Surrogate-model predictions

| crystal | method | remark | work of separation W_sep [J/m2] |
|---|---|---|---|
| V(110) on N-ended TaN(11−21) (ε-TaN structure) | surrogate r²SCAN+rVV10 | this method has passed no lab check, and failed one on pairs that react | 4.8 |
| ZrTe2(0001)/TiSi2(021) (Cmcm) junction | surrogate r²SCAN+rVV10 | - | 0.5 |
| TiB2(10-12)/PbSb2O6(11-20) junction | surrogate r²SCAN+rVV10 | this method failed a lab check: work of separation | 3.7 |
| ZrPtGe(001)/TaS2(0001) junction | surrogate r²SCAN+rVV10 | - | 1.4 |
| Fm-3m Au(110) on Fm-3m Ag(110) | surrogate r²SCAN+rVV10 | - | 2.9 |
| I4/mmm In(101) on Imma Ca3GeO(110) | surrogate r²SCAN+rVV10 | this method failed a lab check: work of separation | 1.4 |
| Sc2O3(110)/SnSe2(0001) junction | surrogate r²SCAN+rVV10 | - | 0.5 |
| Pt(110)/Cr(110) junction | surrogate r²SCAN+rVV10 | - | 5.2 |
| YGa2(11-20)/hexagonal Co(10-10) junction | surrogate r²SCAN+rVV10 | - | 3.2 |
| TmMg(100)/Bi4Se3(0001) junction | surrogate r²SCAN+rVV10 | - | 3 |
| TiAl(110)/Y2Si2O7(110) junction | surrogate r²SCAN+rVV10 | this method failed a lab check: work of separation | 1.2 |
| CaCl2(110)/BaZrO3(110) junction | surrogate r²SCAN+rVV10 | - | 1.1 |